At the ML-r²SCAN + spin-orbit coupling level, Li$_{2}$Mg$_{3}$H$_{8}$ (lithium magnesium hydride) (C2/m) shows a conduction-band spin-splitting coefficient α of 0.0000 eV Å.
According to ML-HSE06, of the electrons alone, at long wavelengths, SnLu$_{7}$Li$_{4}$K$_{3}$O$_{16}$ (R3m) has a Δn of 0.048.
According to ML-r²SCAN + spin-orbit coupling, RbH2PO4 (P21/m) has a conduction band spin-splitting energy of 0.0 meV.
According to ML-r²SCAN+U, MgFeTiP$_{3}$O$_{12}$ (R3c) (evaluated at temperature T = 300 K) has a lattice thermal conductivity κ$_{l}$ in the c direction of 2.67 W m⁻¹ K⁻¹.
According to ML-r²SCAN+rVV10, PbCs$_{2}$I$_{4}$Cl$_{2}$ (I4/mmm) (evaluated at temperature T = 300 K) has a lattice contribution to the thermal conductivity with 100 nm grains of 0.378 W m⁻¹ K⁻¹.
According to ML-DFT-r2SCAN, HfMg$_{3}$Mn$_{4}$Fe$_{4}$ intermetallic (R3m) has a DOS spin polarization at E$_{F}$ of -18 %.
According to ML-DFT-r2SCAN, Co$_{3}$Cu$_{2}$Ga$_{3}$ intermetallic (Pm) has a calculated density of 8.88 g/cm3.
At the ML-DFT-r2SCAN level, Ca$_{2}$ScPd$_{9}$ intermetallic (P4/mmm) shows an elastic tensor component C$_{12}$ of 108 GPa.
At the ML-r²SCAN shifted to the HSE06 gap level, BaB$_{5}$O$_{7}$F$_{3}$ (Cmc2$_{1}$) shows a photovoltaic efficiency limit of a 0.5 μm film from direct optical transitions of 0.0 %.
At the ML-r²SCAN+U level, Mn$_{2}$WS$_{5}$ (manganese tungsten sulfide) (Cc) shows a saturation magnetization of 0.002 T.
According to ML-DFT-r2SCAN, CaBi6S8 (Fm-3m) has an absorptive part of the interband relative permittivity at 5 eV of 6.11.
According to ML-DFT-r2SCAN, Mg$_{2}$Hf$_{6}$CO (Fm$\bar{3}$m) has a volume-normalised absorption cross-section of a small spherical particle in water over 700–1350 nm of 5.92 μm²/μm³.